# Output of a DFT surrogate (not calculations)

ML-r²SCAN gives Lu2Nb3C2O4 (space group P-3m1) an E_coh of 7.19 eV atom⁻¹.
ML-r²SCAN gives orthorhombic CaAgGe2 (space group Cmcm, No. 63) an E_coh of 3.51 eV atom⁻¹.